{"compound": "amorphous Al44Hf32Si24 oxide", "method": "ML-r²SCAN+rVV10", "remark": "a learned potential made the glass", "mass density (ρ) [g/cm³]": 5.19}